According to ML-r²SCAN, Ru solute in Rh at 400 K has a free energy change per solute atom on segregation from the bulk to grain boundaries of -0.11 eV.

At the ML-HSE06 + SOC level, an In₀.₁₈₇₅Al₀.₈₁₂₅As/InP₀.₈₁₂₅Sb₀.₁₈₇₅ heterostructure, strained to GaSb (001) (remark: this method failed a lab check) shows a band offset CBM(InP₀.₈₁₂₅Sb₀.₁₈₇₅) − CBM(In₀.₁₈₇₅Al₀.₈₁₂₅As) of -0.51 eV.

According to ML-r2SCANh, Cd2BeTe3 (space group Cmc21) has a predicted energy band gap of 2.44 eV.

According to ML-r2SCAN+rVV10, Cs₄SeCuSn₉ (space group Fmm2) has a predicted energy band gap of 0.39 eV.

At the ML-r2SCAN+rVV10 level, CsHBr₂ (space group I4/mcm) shows a predicted energy band gap of 5.18 eV.

According to ML-HSE06, an Al-on-Si substitution in Ca₅Si₂N₆ (space group C2/m) (remark: further charges may be stable) has an acceptor level (0/-) above E_v of 0.45 eV.

At the ML-HSE06 + SOC level, an AlSb/In₀.₉₃₇₅Ga₀.₀₆₂₅P₀.₆₂₅Sb₀.₃₇₅ heterostructure, strained to GaSb (001) (remark: this method failed a lab check) shows a band offset VBM(AlSb) − VBM(In₀.₉₃₇₅Ga₀.₀₆₂₅P₀.₆₂₅Sb₀.₃₇₅) of 0.02 eV.

At the ML-HSE06 level, interstitial H in Cd3Se2S (space group Cc) (remark: further charges may be stable) shows a donor level (+/0) above E_v of 1.68 eV.

According to ML-r2SCAN+rVV10 with HSE06 band edges, a 1T-TaSe₂ contact to monolayer WSe₂ (remark: this method failed a lab check) has a barrier height Φ_Bn of 1.43 eV.

At the ML-r²SCAN level, the (0001) surface of Zr2Fe3C4 (space group P63/mmc) shows an E_ad of F using r²SCAN of -1.53 eV.

According to ML-r²SCAN, Cr₃MoN₄ (space group P6₃/mmc) has an E_f of -0.66 eV per atom.

According to ML-r2SCAN+rVV10, the K(110)–C54-structured TiSi₂(001) interface (remark: this method failed a lab check) has an interfacial cleavage energy of 0.82 J/m2.